ML estimates for possibly hypothetical materials:

Task: estimate the ML-r²SCAN result for amorphous SiO2/HfO2 with an oxide layer of 75% Lu and 25% Be (remark: a learned potential made the glass; this method failed a lab check; the HfO2 is largely crystalline).
Answer: threshold shift -0.202 V

Q: What does ML-r2SCAN on a learned potential's paths give for nitrogen vacancy hopping in GaSbN₂ (#33) (ion charge: -3, path: the easiest)?
A: The migration barrier is 1.34 eV.

Task: estimate the ML-r2SCAN+rVV10 result for fluorite CaF₂ (111)/orthorhombic Li₂PdO₂ (001), coincidence cell 2 (remark: this method failed a lab check).
Answer: work of separation 0.61 J/m²

Q: What does ML-HSE give for ZnSrGaPN₄ (#7)?
A: The estimated band gap is 3.82 eV.

Task: estimate the ML-r2SCAN+rVV10 with HSE06 band edges result for cubic RuSi (100) on trigonal Pr₂O₃ (011̄1) (remark: 4f levels left out).
Answer: valence offset (film less substrate) 2.65 eV

Task: estimate the ML-r²SCAN result for a CoPb gate electrode on a-SiO₂ (remark: a learned potential made the glass; this method failed a lab check).
Answer: effective work function 3.96 eV

Q: What does ML-r2SCAN+rVV10 give for Ni(001) on KTaO3(110) (cubic perovskite structure) (remark: this method failed a lab check)?
A: The work of separation is 1.39 J/m².

Q: What does ML-r²SCAN give for a neutral vacant nitrogen site (Va_{N}) in NaUO₂(NO₃)₃ (#167) (N-rich)?
A: The formation energy is 2.77 eV.

Task: estimate the ML-HSE06+SOC result for Si/In0.125Al0.875As on ZnS0.375Se0.625(110) (remark: this method failed a lab check).
Answer: hole barrier from the first layer into the second 0.17 eV

Q: What does ML-r2SCAN+rVV10 give for ZnZrB4C16N16 (P-3m1)?
A: The formation energy is 0.12 eV per atom.

Task: estimate the ML-HSE result for a (001) slab of In₂CrF₆ (#12) (from the bulk band edges).
Answer: ionization energy 5.44 eV

Task: estimate the ML-r2SCAN+rVV10 result for cubic GaP (110)/hexagonal K₃Sb (101̄1) (remark: this method failed a lab check).
Answer: work of separation 0.54 J/m²

Q: What does ML-r2SCAN+rVV10 with HSE06 band edges give for the interface between Au (111) and Sr₂TiO₄ (001)?
A: The electron barrier is 2.09 eV.

Task: estimate the ML-r²SCAN result for amorphous Si–Sr–Y–O (20.7 at.% Si, 8.6 at.% Sr, 8.3 at.% Y and 62.4 at.% O) (remark: a learned potential made the glass).
Answer: formation energy -3.24 eV/atom

Q: What does ML-r²SCAN give for the N_H + H_N antisite pair in C₂H₄O₂N₂ (#14) (charge: 0)?
A: The energy to exchange two nearby atoms is 0.61 eV.

Q: What does ML-r²SCAN give for Fe₃Ni₂Pt (#65)?
A: The formation energy is -0.17 eV per atom.